P213 RuSi(110) on Fd-3m MgAl2O4(110), fit 2 by ML-r2SCAN+rVV10 with HSE06 band edges -> valence band offset of RuSi with respect to MgAl2O4 3.97 eV
β-(InxGa1−x)2O3 (x = 0.25)/β-Al0.25In0.25Ga1.5O3 grown on β-AlIn0.25Ga0.75O3(001) by an ML model of a dielectric-dependent hybrid + spin-orbit coupling (remark: this method failed a lab check) -> valence band offset of β-In0.5Ga1.5O3 with respect to β-Al0.25In0.25Ga1.5O3 0.12 eV
LaB6 on β-Ga2O3(001) by ML-r2SCAN with HSE06 band edges (remark: this method failed a lab check) -> n-type Schottky barrier 0.01 eV
Ca4 O12 Sc3 U1 (space group Im-3m, cubic) by ML-DFT (r2SCAN) -> formation enthalpy -3.41 eV atom⁻¹